Machine-learning estimates, not calculations

When the scandium (0001)/Sr-ended strontium zirconate (101) interface is calculated with surrogate r2SCAN+rVV10 (remark: this method failed a lab check: a work of adhesion's change between two substrates), the work of separation W_sep is 1.5 J/m^2. We ran surrogate r2SCAN+rVV10 on titanium dioxide (100) [P4_2/mnm] with a tungsten monoboride (001) overlayer (remark: this method failed a lab check: work of separation) and found that its work of separation W_sep is 1.1 J/m^2. When AgIn5Se8 (001) with a magnesium sulfide (100) overlayer is calculated with surrogate r2SCAN+rVV10, the work of separation W_sep is 0.3 J/m^2. When I4/mmm Na2HgO2(001) on Pnma Sr2Si(100) is calculated with surrogate r2SCAN+rVV10, the work of separation W_sep is 0.8 J/m^2. We ran surrogate r2SCAN+rVV10 on tin dioxide (110) with a niobium gallium carbide (10-10) overlayer (remark: this method failed a lab check: work of separation) and found that its work of separation W_sep is 2 J/m^2. We ran surrogate r2SCAN+rVV10 on potassium sulfide (111) with a Cu3Al (100) overlayer (remark: this method failed a lab check: work of separation) and found that its work of separation W_sep is 0.4 J/m^2. We ran surrogate r2SCAN+rVV10 on Ba2ZnO3 (001) with a lithium chloride (100) overlayer and found that its work of separation W_sep is 0.6 J/m^2. We ran surrogate r2SCAN+rVV10 on Sr2In2O5 (100) with a strontium hafnate (010) overlayer and found that its work of separation W_sep is 2.2 J/m^2. When SrCuAs (11-20) with a Zr2InN (0001) overlayer is calculated with surrogate r2SCAN+rVV10 (remark: this method failed a lab check: work of separation), the work of separation W_sep is 2.3 J/m^2. We ran surrogate r2SCAN+rVV10 on Rh(001) on Zr-ended Zr2SnC(0001) (211 MAX structure) (remark: this method has passed no lab check, and failed one on pairs that react) and found that its work of separation W_sep is 5.6 J/m^2. We ran surrogate r2SCAN+rVV10 on Sr2PdO3 (001) with a ScNi2 (111) overlayer (remark: this method failed a lab check: work of separation) and found that its work of separation W_sep is 2 J/m^2. We ran surrogate r2SCAN+rVV10 on iridium (110) with a magnesium diboride (10-11) overlayer and found that its work of separation W_sep is 4.3 J/m^2.